Learned estimates of DFT results for real and hypothetical materials (not first-principles results).

We ran ML-HSE on the (010) face of BaMn(AsO4)F2 (space group No. 14) (from the bulk band edges) and found that its ionization energy is 6.4 eV.
When the (100) face of NiFe5O9 (space group No. 2) (from the bulk band edges) is calculated with ML-r²SCAN, the ionization energy is 5.8 eV.
We ran ML-r2SCAN+rVV10 on the (001) face of bismuth sulphide (space group No. 2) (from the bulk band edges) and found that its ionization energy is 5.8 eV.
When the (10-10) surface of La2ScN3 (space group P-3m1) (from the bulk band edges) is calculated with ML-HSE, the ionization energy is 2.9 eV.
We ran ML-r2SCAN+rVV10 on the (100) face of yttrium(III) phosphate (space group No. 62) (from the bulk band edges) and found that its ionization energy is 7.3 eV.
We ran ML-r2SCAN+rVV10 on the (001) face of RuMo7Se16 (space group No. 1) (from the bulk band edges) and found that its ionization energy is 5.2 eV.
When the (001) face of In2AlSb3 (space group No. 119) (from the bulk band edges) is calculated with ML-HSE, the ionization energy is 4.6 eV.
When the (100) face of K2CoSnO4 (space group No. 82) (from the bulk band edges) is calculated with ML-HSE, the ionization energy is 5.3 eV.
We ran ML-HSE on the (100) face of MgAlO(PO4) (space group No. 14) (from the bulk band edges) and found that its ionization energy is 9.6 eV.
We ran ML-HSE on the (10-11) face of ordered CaBr0.5Cl1.5 (space group No. 166) (from the bulk band edges) and found that its ionization energy is 8.4 eV.
We ran ML-HSE on the (331) surface of HfRhP (space group F-43m) (from the bulk band edges) and found that its ionization energy is 4.3 eV.
When the (01-1) surface of Zr2MoO7 (space group P-1) (from the bulk band edges) is calculated with ML-HSE, the ionization energy is 8.5 eV.